Provenance: each value below was estimated by a machine-learned model emulating the named method, and none was calculated or measured. Some random noise has been added.

For a single F interstitial at an interface site in the amorphous Ga0.7La0.3O1.5/Si(001) stack (remark: an idealized interface; a learned potential made the glass), we find the ML-estimated r2SCAN segregation energy to be about -1.7 eV.
Within ML-estimated r2SCAN, the segregation energy (final minus initial energy as the dopant leaves the semiconductor interior for the best interface site) for the C interstitial in the interfacial region of amorphous HfO2/Si3Ge(001) (remark: an idealized interface; a learned potential made the glass) comes to -0.9 eV.
System: a monovacancy with one P and three As substituted in its first shell in germanium; functional: ML-estimated HSE06; cluster binding energy (isolated neutral vacancy and dopants minus the neutral cluster): 6.1 eV.
Within the ML-estimated HSE06 approximation, the pair binding energy (energy of the isolated neutral defects minus that of the neutral pair) for BeO containing a single Bi atom replacing O and interstitial Cr as nearest neighbours takes the value 5.28 eV.
With the ML-estimated HSE06 functional, the pairing energy (isolated neutral defects minus neutral pair, positive if bound) for the nearest-neighbour pair of the H_i defect and substitutional Pt on the Ge site in SiGe, ordered as zinc blende (the real alloy is random) works out to 2.1 eV.
As for an overlayer of Cr(110) on rock salt-type VC(110) with 0.58 ML of O at the buried interface (remark: not checked against measurements), the interfacial work of separation (both surfaces relaxed, impurity retained by the one that binds it more strongly) with ML-estimated r2SCAN comes out at 1.41 J/m².
Method: ML-estimated r2SCAN; property: film-substrate work of separation (including relaxation, with the impurity remaining on the surface where it is more stable); structure: the Cr(110)/anti-CdI2-type Ta2C(0001) junction incorporating P impurities at 3.3e14 cm⁻² (remark: not checked against measurements); value: 3.9 J/m².
The ML-estimated HSE06 association energy (energy released on pairing, with all species neutral) for As at a site normally held by Se next to the Pt interstitial in WSe2 (P63/mmc) is about 1.5 eV.
Evaluating the relaxed film-substrate work of separation for an interface holding Ti at 3/4 monolayer coverage between Sr(111) and Ta2C(01-11) (anti-CdI2 structure) (remark: this method has passed no lab check, and failed one on pairs that react) with ML-estimated r2SCAN+rVV10 gives 1.7 J/m².
Method: ML-estimated r2SCAN; property: segregation energy (dopant energy at the best interface site minus that inside the semiconductor); structure: an interface between CaGe and Ge(001) containing In on the Ge sublattice (remark: an idealized interface); value: -0.62 eV.
The predicted relaxed film-substrate work of separation for an overlayer of CuZn(110) on Zr-ended Zr2SnC(0001) (211 MAX structure) with an amount of F equivalent to 0.81 ML at the buried interface (remark: not checked against measurements), using ML-estimated r2SCAN, is 0.14 J/m2.
The ML-estimated HSE06 prediction for the neutral-state binding energy of an extra Cu atom on the monolayer and a single Cu adatom in adjacent positions in the monolayer MoTe2 lattice is 0.90 eV.
In ML-estimated HSE06, the defect binding energy (pair and separate parts all uncharged, positive means bound) associated with an extra Mo atom between lattice sites and an interstitial Au atom on neighbouring sites in silicon is 0.9 eV.
